## VCoRhPt [I-4m2]
ML-r2SCAN results
largest magnetic moment from the spin density integrated over an atomic sphere: 2.1 μ_B

## Mg2FeNiGe2 [Ibam, orthorhombic]
ML-r2SCAN results
largest magnetic moment from the spin density integrated over an atomic sphere: 2.7 μ_B

## CoPt7Ga2Sb2 [I4/mmm, tetragonal]
ML-r2SCAN results
largest magnetic moment from the spin density integrated over an atomic sphere: 2.2 μ_B

## CaY2RuO6 [P-1]
ML-r2SCAN results
largest magnetic moment from the spin density integrated over an atomic sphere: 1.1 μ_B